triclinic CuHg2MgF8 (space group P-1, #2) by ML-r2SCAN -> hole mass 15.1 m_e
Cr3CoCu2SnS9 (space group R-3m) by ML-r²SCAN+rVV10 -> estimated band gap 0.00 eV
V3Ir/AlN(0001) Schottky contact by ML-r²SCAN with HSE06 band edges (remark: this method failed a lab check) -> electron barrier 2.63 eV
a-Ge25.8Ga9.1O65.2 by ML-r2SCAN (remark: a learned potential made the glass) -> static dielectric constant 7.11